Estimated by a model fitted to DFT

When W migration by the vacancy mechanism in SnO2 (P42/mnm) (rutile, on Sn's site, paired with a vacancy of Sn, charge -4) is calculated with ML-estimated r2SCAN, the migration enthalpy is 3.56 eV.
We ran surrogate HSE06 on substitutional Li on the Al site adjacent to N on the O sublattice in α-Al2O3 (remark: shallow levels aren't counted) and found that its ε(+3/+2) referenced to the valence band edge is 1.08 eV.
When an iron atom at an interstitial site next to a N_i interstitial in ceria (CeO2) is calculated with ML-predicted HSE06, the binding energy for Fe_i(+2) + N_i(0) → Fe_i–N_i(+2) is 0.93 eV.
We ran ML-predicted HSE06 on substitutional nitrogen on the carbon sublattice next to zinc at a silicon site in 4H-SiC and found that its fixed-charge binding energy for N_C(+1) + Zn_Si(-2) → N_C–Zn_Si(-1) is 1.81 eV.
We ran ML-HSE06 on La occupying one In site and one H atom in an interstitial position side by side in ZB InP and found that its binding energy (positive if they attract) (La_In(0) + H_i(+1) → La_In–H_i(+1)) is 0.27 eV.
When the 1NN complex of K on the B sublattice with the V_N defect in bulk hexagonal BN is calculated with ML-estimated HSE06 (remark: shallow levels aren't counted), the ε(-1/-2) referenced to the valence band edge is 5.32 eV.
We ran ML-estimated HSE06 on interstitial O beside K in place of one C atom in C (Fd-3m) and found that its complex binding energy for total charge -1 is 3.69 eV.
We ran surrogate HSE06 on Be on Zr's site next to Ca on Zr's site in monoclinic ZrO2 (P21/c) and found that its binding energy (positive if they attract) (between neutral defects) is 1.54 eV.